OsZr<sub>3</sub>B<sub>4</sub> (Pmmm) | ML-DFT (r2SCAN) | predicted energy gap 0.00 eV
Si<sub>0.1875</sub>Ge<sub>0.8125</sub>/Si<sub>0.96875</sub>Sn<sub>0.03125</sub>, strained to Si<sub>0.25</sub>Ge<sub>0.75</sub> (001) | ML-HSE06+SOC (remark: this method failed a lab check) | valence band offset (Si<sub>0.1875</sub>Ge<sub>0.8125</sub> relative to Si<sub>0.96875</sub>Sn<sub>0.03125</sub>) 0.42 eV
P4/mmm MnAl(201) on Fd-3m MgSc2S4(110) | ML-r²SCAN+rVV10 with HSE06 band edges (remark: this method failed a lab check) | electron barrier height 0.26 eV
monolayer PdSe2 on Pd(100) | ML-r²SCAN+rVV10 with HSE06 band edges (remark: this method failed a lab check) | electron barrier height 0.98 eV
CoSiSb2S7 (P21) | ML-hybrid DFT (HSE06) | predicted energy gap 1.60 eV
Si(110) covered by YGa<sub>6</sub> | ML-DFT (r2SCAN) | interface energy per unit area 0.50 J/m²
Ba2PtGa3Al4 (P-4m2) | ML-DFT (r2SCAN) | plasma energy ħω_p 4.03 eV
hexagonal LiO(10-12) deposited on cubic ZnSe(110) | ML-r²SCAN+rVV10 with HSE06 band edges | valence band offset (LiO relative to ZnSe) -1.00 eV
mercury sulfide (F-43m), Li substituting for Hg, in the growth that favours it most | ML-r²SCAN+rVV10 with HSE06 band edges (remark: further charges may be stable) | defect formation energy E^f for a mid-gap Fermi level 0.51 eV
CaBa<sub>2</sub>O<sub>3</sub> (R-3m), La substituting for Ca | ML-r²SCAN with HSE06 band edges (remark: further charges may be stable) | (+/0) charge transition level above the VBM 3.64 eV
GaInCdSe<sub>4</sub> (P2<sub>1</sub>) | ML-r²SCAN and r²SCAN+rVV10 | optical dielectric constant 6.47
ZrMgCu<sub>2</sub>O<sub>4</sub> (Pbcm), (010) face | an ML model of the study of adsorption in HSE06+D4 (starting from r²SCAN's structures) | OH adsorption energy (HSE06+D4) 0.69 eV
Ti6Ga4N (C2221) | ML-DFT (r2SCAN) | G-modulus 81 GPa
fcc chromium, isolated Ge impurity | ML-DFT (r2SCAN) | solution energy E<sub>sol</sub> (elemental solute reference) -0.10 eV
MgLi<sub>2</sub>SiS<sub>4</sub> (Pmn2<sub>1</sub>), F substituting for S, in the growth that favours it most | ML-r²SCAN with HSE06 band edges (remark: further charges may be stable) | defect formation energy E^f for a mid-gap Fermi level 1.67 eV
amorphous gallium-antimony-boron-tellurium (27 at.% Ga, 10 at.% Sb, 22 at.% B and 41 at.% Te) | ML-r²SCAN+rVV10 (remark: a learned potential made the glass) | mass per unit volume 5.21 g/cc
BiY<sub>3</sub>O<sub>3</sub> (C2/m), Zr substituting for Y, in the growth that favours it most | ML-r²SCAN with HSE06 band edges (remark: further charges may be stable) | defect formation energy E^f for a mid-gap Fermi level 0.67 eV
ML antimonene contacted by VN(100) | ML-r²SCAN+rVV10 | work of adhesion W<sub>adh</sub> for rigid separation 0.56 J/m²
TcW<sub>15</sub> (Pm-3m) | ML-DFT (r2SCAN) | B<sub>0</sub> 323 GPa
TlGe<sub>2</sub>Bi<sub>3</sub> (Fm-3m) | ML-r²SCAN+rVV10 | G-modulus 19.0 GPa
Ti2H14C14O5 (I4/mmm) | ML-r²SCAN+rVV10 | predicted energy gap 2.07 eV
CaBaGe (Pnma), Ba vacancy defect, in the growth that favours it most | ML-r²SCAN with HSE06 band edges (remark: further charges may be stable) | defect formation energy E^f for a mid-gap Fermi level 1.63 eV
cubic CdS(110)/pyrochlore Ca<sub>2</sub>Ta<sub>2</sub>O<sub>7</sub>(110) stack | ML-r²SCAN+rVV10 (remark: this method failed a lab check) | work of separation per unit area 0.59 J/m²
In<sub>0.0625</sub>Al<sub>0.9375</sub>As<sub>0.1875</sub>P<sub>0.8125</sub>/InAs<sub>0.3125</sub>P<sub>0.6875</sub>, strained to AlAs<sub>0.5</sub>P<sub>0.5</sub> (110) | ML-HSE06+SOC (remark: this method failed a lab check) | valence band offset (In<sub>0.0625</sub>Al<sub>0.9375</sub>As<sub>0.1875</sub>P<sub>0.8125</sub> relative to InAs<sub>0.3125</sub>P<sub>0.6875</sub>) -0.94 eV